Estimates from a network trained on simulations for materials that may not exist (not first-principles results).

* Cs2LaSb4O12F (C2/m): ML-HSE06 predicted energy band gap 3.6 eV
* amorphous SiO2/HfO2 stack with an oxide layer whose cations are 50% cesium and 50% mercury: ML-r2SCAN (remark: a learned potential made the glass; this method failed a lab check; the HfO2 is largely crystalline) threshold-voltage change (ΔV_TH) -1.66 V
* (110) Cd4BeS5 surface (I-4): ML-r2SCAN+rVV10 ionisation energy 6.4 eV
* (130) Ca2ZnP2 surface (Cmc21): an ML model of the study of adsorption in HSE06 (starting from r2SCAN's structures) hybrid-DFT (HSE06) adsorption energy for *O 0.1 eV
* a-Co–Te (48 at.% Co and 52 at.% Te): ML-HSE06 (remark: a learned potential made the glass) predicted band gap E_g excluding band-tail states 1.9 eV
* Mg2Zr4Co6Pd2Pt (Pmmm): ML-r2SCAN plasma frequency 2.7 eV
* Rb2O(111)/cubic CdS(110) heterostructure: ML-r2SCAN+rVV10 with HSE06 band edges valence band discontinuity ΔE_v (positive if higher in the film) 1.9 eV
* ordered Y2TeSe1.75S0.25 (R3m), neutral V_Y center, Y-rich: ML-r2SCAN+rVV10 formation energy E_f 6.6 eV